Li8Y7Hf2Mn4S24 (Pmmm) was studied in ML-r²SCAN, where its theoretical density equals 3.70 g/cm³. tetragonal As4 Ca1 Fe8 P12 Th2 (P4/mmm) was studied in ML-r²SCAN, where its net magnetic moment μ equals 0.000 μB/atom.